# Machine-learning estimates

## orthorhombic K2LiBaBr5 [#36], (310) face
ML-r2SCAN+rVV10 results
surface energy: 0.29 J/m²

## film of a-Y0.7Mg0.3O1.35 on 1L molybdenum disulfide
ML-r2SCAN with hybrid band edges results
remark: a learned potential made the glass; this method failed a lab check
electron barrier: 3.41 eV

## Ca4P2O(001) on rhombohedral indium monoselenide (0001)
ML-r2SCAN+rVV10 results
remark: this method failed a lab check
work of separation: 0.40 J/m²

## Rb2BaFeCrO8 [R3m]
ML-r2SCAN+U results
estimated band gap: 2.04 eV

## hexagonal RhPdSn [#194]
ML-r2SCAN+rVV10 results
shear modulus: 41.1 GPa

## trigonal SrFAu2As2 [#164]
ML-r²SCAN results
energy of formation: -1.07 eV per atom

## La2Mn12P7 [P-6], (30-32) surface
ML-r²SCAN results
work function: 3.55 eV

## tetragonal Zn2SnSiAs4 [#82]
ML-r²SCAN results
mean electron mass: 0.090 electron masses